ML estimates (not first-principles results).

With ML-r²SCAN+U, we obtain for FeTl<sub>2</sub>ScS<sub>6</sub> (space group R3) a phonon free energy at 298 K of -22 meV/atom.